Machine-learning estimates, not calculations

When the nearest-neighbour configuration of the B_Si substitutional defect and As on the N sublattice in beta-Si3N4 (P63/m) is calculated with ML-HSE06 (remark: shallow levels aren't counted), the charge transition level (+1/0) below the conduction band minimum is 4.15 eV.
We ran ML-HSE06 on interstitial Co next to interstitial N in monoclinic ZrO2 (P21/c) (remark: shallow levels aren't counted) and found that its ε(-2/-3) above the valence band maximum is 5.16 eV.
When the Al_Ti-Sb_Sr pair in tetragonal SrTiO3 is calculated with ML-predicted HSE06, the binding energy associated with Al_Ti(0) + Sb_Sr(+3) → Al_Ti–Sb_Sr(+3) is 0.19 eV.
When interstitial Pd atoms in charge state +2 in La2O3 (hexagonal) is calculated with ML-predicted HSE06, the rate-limiting migration barrier is 1.51 eV.
We ran estimated HSE06 on one F atom in an interstitial position and Be at a site normally held by Al on neighbouring sites in α-Al2O3 and found that its binding energy (positive if they attract) (Be_Al(+1) + F_i(0) → Be_Al–F_i(+1)) is 1.33 eV.
When one C atom in an interstitial position next to one As atom in place of a host Si atom in zinc-blende SiGe (F-43m) (an ordered alloy) is calculated with estimated HSE06, the binding energy of the pair in charge state -1 is 0.97 eV.
When a K_Hf substitution paired with Si in place of one Hf atom in monoclinic HfO2 is calculated with ML-estimated HSE06, the binding energy (positive if they attract) (K_Hf(-1) + Si_Hf(0) → K_Hf–Si_Hf(-1)) is 1.98 eV.
We ran ML-HSE06 on S on As's site next to Ta on Ga's site in zinc-blende GaAs (F-43m) and found that its binding energy (positive if they attract) (S_As(+1) + Ta_Ga(0) + e⁻ → S_As–Ta_Ga(0)) is 0.38 eV.
We ran ML-predicted r2SCAN on Mo in interstitial configuration in the +3 charge state in Cu2O (cuprite) and found that its hopping barrier for long-range diffusion is 0.82 eV.
We ran estimated r2SCAN on Sb on interstitial sites in the -1 charge state in WS2 (P63/mmc) (bulk 2H) and found that its hopping barrier for long-range diffusion is 1.14 eV.
We ran estimated r2SCAN on substitutional Cu on the Si sublattice diffusing with a Si vacancy [+2] in SiC (4H) and found that its migration enthalpy is 4.25 eV.
When a N_i interstitial beside a Cl interstitial in β-Ga2O3 is calculated with estimated HSE06, the complex binding energy for total charge -2 is 0.37 eV.